Machine-learning estimates, not calculations

[estimated HSE06] zinc-blende GaAs [F-43m], P occupying one Ga site with a single B atom replacing Ga as its nearest neighbour (remark: shallow levels aren't counted): position of the +2/+1 level above the VBM = 0.76 eV
[estimated HSE06] monoclinic HfO2 [P21/c], complex of the Br-on-O substitution and Ba on the Hf sublattice at nearest-neighbour separation: binding energy evaluated at the conduction band's bottom = 0.73 eV
[ML-HSE06] hexagonal GaN, Na_Ga-P_N pair: pair binding energy (Na_Ga(+1) + P_N(+1) + 2 h⁺ → Na_Ga–P_N(+4)) = 3.53 eV
[surrogate r2SCAN] Ga2O3 [C2/m], N interstitial with charge 0, β-phase: long-range migration barrier = 1.2 eV